# ML estimates for materials that may not exist

When rhombohedral Cu15 S16 V1 (R3m) is calculated with ML-HSE06 hybrid DFT, the predicted bandgap is 0.00 eV.
We ran ML-r²SCAN+rVV10 on triclinic C15H7F3N2OTe (P-1) and found that its effective mass of holes is 4.3 m_e.
When CuAu (101) bonded to MgWO4 (010) is calculated with ML-r²SCAN+rVV10 with HSE06 band edges, the n-type barrier height is 1.23 eV.
When HfIr3/3C-SiC (110) is calculated with ML-r²SCAN with HSE06 band edges (remark: this method failed a lab check), the n-type barrier height is 0.67 eV.
When cubic Bi4 Ni3 Zr3 (I-43d) is calculated with ML-r2SCAN meta-GGA, the predicted bandgap is 0.60 eV.
We ran ML-r2SCAN meta-GGA on the (110) surface of Sc2MnVCo4Si4 (P4mm) and found that its surface energy σ is 2.05 J m-2.
We ran ML-r2SCAN meta-GGA on rhombohedral Ac1 B1 Cu3 Ga2 S7 (R3m) and found that its shear modulus G is 33.2 GPa.
We ran ML-r2SCAN meta-GGA on monoclinic Au1 Cu8 Ge8 Mn1 Pd7 Ru7 (C2/m) and found that its predicted bandgap is 0.00 eV.
When tetragonal Cd1 La5 Si2 (I4/mcm) is calculated with ML-r2SCAN meta-GGA, the K_0 is 44.6 GPa.
We ran ML-HSE06 hybrid DFT on a (120)-oriented surface of orthorhombic Na1 O3 V1 (Pbcm) (from the bulk band edges) and found that its E_vac − E_VBM is 8.94 eV.
When glassy B0.54W0.46 is calculated with ML-r2SCAN meta-GGA (remark: a learned potential made the glass), the mass density ρ_m is 13.92 g/cm^3.
When TiB2/Ge (111) is calculated with ML-r2SCAN meta-GGA, the energy per unit interface area is 2.16 J m-2.
We ran ML-r²SCAN with HSE06's shift on amorphous Ge32Se51Sn17 (remark: a learned potential made the glass; this method failed a lab check) and found that its predicted Tauc bandgap E_g is 0.96 eV.
When a (100)-oriented surface of orthorhombic Cr3 Ge4 Zr2 (Pnma) is calculated with ML-r2SCAN meta-GGA, the electron work function is 4.01 eV.
We ran ML-r²SCAN+rVV10 on glassy silicon magnesium oxynitride (Si0.72Mg0.28O0.896N0.549) (remark: a learned potential made the glass) and found that its mass density ρ_m is 2.79 g/cm^3.
When amorphous SiO2/HfO2 with an oxide layer of 75% Ba and 25% Pb is calculated with ML-r2SCAN meta-GGA (remark: a learned potential made the glass; this method failed a lab check; the HfO2 is largely crystalline), the V_th shift is -1.317 V.